Au2 Mo4 Ti1 W2 (C2/m)
functional: ML-r²SCAN
bulk modulus K: 233 GPa

bilayer GeCr2Te4
functional: ML-r2SCAN+rVV10
remark: this method failed a lab check
work of separation W_sep: 0.354 J/m2

melt-quenched amorphous La17.2Si15.2Ta6.6O37.2N23.8
functional: ML-r²SCAN
remark: a learned potential made the glass
estimated gap with tail states: 2.92 eV

Cu2 Rh1 Sn1 Ta3 W1 (C2)
functional: ML-r²SCAN
ω_p: 2.24 eV

C2/c Ta2O5(100) on P-3m1 CaMg2Sb2(10-11)
functional: ML-r2SCAN+rVV10 with HSE06 band edges
valence band step from CaMg2Sb2 to Ta2O5: -4.63 eV

Y4Ge5Si2 (P2/m)
functional: ML-r²SCAN
bulk modulus K: 82 GPa

Ca1 O8 P2 Si1 (C2/c)
functional: ML-r²SCAN
high-frequency relative permittivity: 2.74

In0.0625Al0.4375Ga0.5As0.6875Sb0.3125/In0.625Ga0.375As on GaSb(110)
functional: ML-HSE06 + SOC
remark: this method failed a lab check
valence band step from In0.625Ga0.375As to In0.0625Al0.4375Ga0.5As0.6875Sb0.3125: 0.12 eV